Compound, Space group, Functional, Result
cubic Ba-Au compound Ba7Au2, F-43m, ML-r²SCAN, imaginary dielectric function ε2 (interband only) at 2 eV 8.0
rhombohedral ScGa(LaO3)2, R-3, ML-r²SCAN, mean LO phonon frequency ωLO 64.1 meV